Learned estimates of DFT results:

[ML-r2SCAN+rVV10] In6Ga4Te25 [P4/m], (201) surface: ionization energy = 5.24 eV
[ML-DD-RSH-CAM] Ba₂InNbO₆ [Fm3̄m, cubic], C incorporated on the O sublattice (remark: further charges may be stable): (0/-) CTL above the VBM = 3.64 eV
[ML-r2SCAN+rVV10 with HSE06 band edges] Os(0001) on CaCO3(10−14) (calcite structure): Schottky barrier to the conduction band = 3.86 eV
[ML-r2SCAN+rVV10] CrVS₄ (2L) (remark: this method failed a lab check): work of adhesion = 0.357 J/m²
[ML-r2SCAN+rVV10] amorphous silicon magnesium oxynitride (Mg/(Si+Mg) = 0.16, N/(N+O) = 0.11) (remark: a learned potential made the glass): Young's modulus = 88 GPa
[ML-HSE06+SOC] SiGe (Ge content 65.625%)/SiGe (Ge content 18.75%) interface, pseudomorphic on Si₀.₇₅Ge₀.₂₅(001) (remark: this method failed a lab check): valence band offset (first layer relative to the second layer) = 0.47 eV
[ML-r2SCAN] MgScVS4 [Imma]: predicted electronic band gap = 0.29 eV
[ML-HSE06] Sr₃Sb₂O₆ [P1̄, triclinic]: ion-clamped dielectric constant = 3.50
[ML-r2SCAN] Ba₂MgZn₃Sn₄ [P4̄m2, tetragonal]: Drude plasma frequency = 4.26 eV
[ML-r2SCAN+rVV10] Pb₈Te [P3̄m1, trigonal]: shear modulus G = 14.2 GPa
[ML-r2SCAN] Mg on GaN(0001): areal energy density of the interface = -0.52 J/m²
[ML-r2SCAN+rVV10] TbBiO₂Cl₂ [P4/nmm, tetragonal] (remark: 4f levels left out): predicted electronic band gap = 3.18 eV
[ML-r2SCAN] Np₂Cu₂SiGeSe₃S₃ [Cmcm, orthorhombic]: electron band mass = 2.58 m_e
[ML-r2SCAN+rVV10] Zn₄MnS₅ [Cm, monoclinic], (131) surface: E_surf = 0.68 J/m²
[ML-r2SCAN with hybrid band edges] amorphous Lu0.6Sn0.4O1.7 on 4H-SiC (remark: a learned potential made the glass; this method failed a lab check): conduction-edge offset (insulator minus the semiconductor) = -0.95 eV
[ML-r2SCAN] Ho3GaS [Pnma], (203) surface: work function Φ = 3.20 eV
[ML-r2SCAN] TaV₃O₈ [Cm, monoclinic], (010) surface: ΔE_OH* (r2SCAN) = -1.10 eV
[ML-r2SCAN+U] CaMn(FeO₃)₂ [R3̄, rhombohedral]: valence-band hole effective mass = 4.3 m_e
[ML-HSE06] SiTe₂ [Ibam, orthorhombic], (021) surface, from the bulk band edges: ionization energy = 5.50 eV
[ML-r2SCAN+rVV10] C10H12Zn2N2O10 [P21/c]: electron band mass = 9.8 m_e
[an ML model of a learned potential] amorphous Si96Sr4 oxide: volumetric mass density = 2.28 g/cm3
[ML-r2SCAN] CoSn₂Ge [Cmce, orthorhombic]: predicted electronic band gap = 0.00 eV
[ML-r2SCAN] CdThMo3O12 [P63/m] (remark: without LO-TO splitting): ω_max(Γ) = 992 cm^-1
[ML-r2SCAN] Lu₂Cu₃Pd₁₅Se₃S₂ [P3m1, trigonal] (remark: without LO-TO splitting): ω_max(Γ) = 336 cm^-1
[ML-r2SCANh] Hf₂TiN₄ [R3̄m, rhombohedral]: predicted electronic band gap = 1.39 eV
[ML-r2SCAN+D3] amorphous Te₀.₅₂Sb₀.₂₉Se₀.₁₂Ga₀.₀₇ (remark: a learned potential made the glass): formation energy per atom = -0.09 eV per atom
[ML-r2SCAN] SrYPt₂Mg₂ [P3̄m1, trigonal]: Drude plasma frequency = 4.21 eV
[ML-r2SCAN+rVV10 with HSE06 band edges] D88 Ti₅Si₃(101̄0)/hexagonal CaAgAs(0001) Schottky contact (remark: this method failed a lab check): Schottky barrier to the conduction band = -0.02 eV
[ML-r2SCAN+rVV10] Re(0001)/Zr-terminated aluminium diboride-type ZrB₂(0001) interface (remark: this method failed a lab check): interfacial work of separation = 4.98 J/m²
[ML-r2SCAN+rVV10] NaCdCl₃ [Pnma, orthorhombic]: enthalpy of formation = -1.70 eV per atom
[ML-r2SCAN] Bi₂HgTe₄ [R3̄m, rhombohedral], (101̄4) surface: ionization energy = 4.98 eV
[ML-r2SCAN+rVV10] Cs₉Ac₆LaPm₂Se₁₈ [R3̄, rhombohedral]: electron band mass = 0.83 m_e